Estimated by a model fitted to DFT

When P63/mmc Ru(10-10) on I4/mmm Pt2Si(112) is calculated with estimated r2SCAN+rVV10, the ideal work of separation is 4.8 J/m2.

We ran estimated r2SCAN+rVV10 on D0a TaNi₃(001) grown on hexagonal CdS(101̄0) (remark: this method failed a lab check: work of separation) and found that its ideal work of separation is 1.79 J/m2.

When P4/mmm TiAlN2(001) [rock salt (100)] on Pm-3m NdZn(100) is calculated with estimated r2SCAN+rVV10, the ideal work of separation is 2.04 J/m2.

When WC-type ZrTe(112̄0) grown on monoclinic NbTe₂(201̄) is calculated with estimated r2SCAN+rVV10, the ideal work of separation is 1.29 J/m2.

When tetragonal SrGa₄(103) grown on tetragonal TiAl(110) is calculated with estimated r2SCAN+rVV10, the ideal work of separation is 2.05 J/m2.

When D03 Fe₃Si(100) grown on monoclinic Pd₇Se₂(001) is calculated with estimated r2SCAN+rVV10, the ideal work of separation is 3.75 J/m2.

We ran estimated r2SCAN+rVV10 on bcc Ta(100) grown on orthorhombic BaAg₂(011) and found that its ideal work of separation is 1.85 J/m2.

We ran estimated r2SCAN+rVV10 on cubic Mo₃Si(111) grown on hcp Os(0001) and found that its ideal work of separation is 5.28 J/m2.

We ran estimated r2SCAN+rVV10 on tetragonal AuI(001) grown on tetragonal SrWO₄(001) and found that its ideal work of separation is 0.24 J/m2.

We ran estimated r2SCAN+rVV10 on hexagonal Pd₂Ge(101̄0) grown on cubic Cu₃NbS₄(100) (remark: this method failed a lab check: work of separation) and found that its ideal work of separation is 1.31 J/m2.

When rhombohedral BaSiF₆(101̄0) grown on cubic CsPbF₃(100) is calculated with estimated r2SCAN+rVV10, the ideal work of separation is 0.38 J/m2.

We ran estimated r2SCAN+rVV10 on the interface between K(110) and SnO(001) (litharge structure) (remark: this method failed a lab check: a work of adhesion's change between two substrates) and found that its ideal work of separation is 0.32 J/m2.